K3La2Y2RhO12 [#14] by ML-r2SCAN meta-GGA -> formation energy per atom -2.48 eV/atom
single-layer WSi2N4 contacted by Cu(111) by ML-r2SCAN+rVV10 with HSE06 band edges (remark: this method failed a lab check) -> electron barrier height 1.23 eV
SrZrNSF [Amm2] by ML-G0W0 with spin-orbit coupling -> estimated Eg 3.09 eV
a-Ho2O3–GaN interface by ML-r2SCAN with hybrid band edges (remark: a learned potential made the glass; this method failed a lab check; 4f levels left out) -> electron tunneling barrier 1.23 eV
CuMg2GaSe4 [#82] by ML-HSE06 hybrid DFT -> estimated Eg 2.18 eV
Sc2O2(O2) [#71] by ML-r2SCAN+rVV10 -> formation energy per atom -3.10 eV/atom
Rb2AgLuF6 [I4/m], (121) surface, from the bulk band edges by ML-r2SCAN meta-GGA -> ionization potential 5.89 eV
W3Lu in contact with a-HfO2 by ML-r2SCAN meta-GGA (remark: a learned potential made the glass) -> unrelaxed interfacial separation energy per unit area 3.46 J m⁻²
Fe9Ni4N3O8 [#92] by ML-r2SCAN meta-GGA -> estimated Eg 0.00 eV
amorphous Ti0.54Si0.37Nb0.09O2.04 by ML-r2SCAN with HSE06's shift (remark: a learned potential made the glass; this method failed a lab check) -> estimated optical band gap (Tauc) 4.34 eV
Mg3Ta in contact with a-ZrO2 by ML-r2SCAN meta-GGA (remark: a learned potential made the glass; this method failed a lab check) -> effective metal work function 3.52 eV
HfTa2Sb [#131] by ML-r2SCAN+rVV10 -> intraband plasma frequency 3.40 eV
amorphous Se0.51Te0.34S0.1As0.05 by ML-r2SCAN+D3 (remark: a learned potential made the glass) -> estimated band gap Eg excluding band-tail states 1.15 eV
amorphous Si0.56La0.22Sr0.22O1.67 by ML-r2SCAN meta-GGA (remark: a learned potential made the glass) -> ΔEf -3.23 eV/atom
Sr6NbTe8 [I4/mmm] by ML-r2SCAN+U -> estimated Eg 0.39 eV
BaMg2Mn4SiSe9 [Cmcm], (100) surface by ML-r2SCAN+rVV10 -> E_surf 0.61 J m⁻²
Pb4NiS4 [#215] by ML-r2SCAN+rVV10 -> incompressibility 44.2 GPa
Cs2HgSnSe4 [#121] by ML-r2SCAN+rVV10 -> effective mass of electrons 0.41 m_e
K3Co2O8 [#166], (01-12) facet by ML-r2SCAN meta-GGA -> E_vac − EF 4.60 eV
GdMnO3 [Pnma], (100) surface by ML-r2SCAN meta-GGA -> E_surf 1.20 J m⁻²
amorphous Zr0.67P0.18Al0.15O2.02 by ML-r2SCAN meta-GGA (remark: a learned potential made the glass) -> static k value 16.2
Al0.875Ga0.125P0.6875Sb0.3125/Si0.84375Ge0.15625 on Si(001) by ML-HSE06+SOC (remark: this method failed a lab check) -> VBO (Al0.875Ga0.125P0.6875Sb0.3125 − Si0.84375Ge0.15625) 0.23 eV
KLiMnO2 [#119] by ML-r2SCAN meta-GGA -> estimated Eg 2.10 eV
Au2TiRu [#225] by ML-r2SCAN meta-GGA -> intraband plasma frequency 3.10 eV